Properties predicted by machine learning for possibly hypothetical materials:

Task: estimate the ML-HSE result for a Na2PdS3(131) slab [C2/m] (from the bulk band edges).
Answer: valence band maximum below the vacuum level 5.66 eV

Q: What does ML-r²SCAN give for a F12Gd3La(0001) slab [P63/mmc] (from the bulk band edges)?
A: The valence band maximum below the vacuum level is 9.08 eV.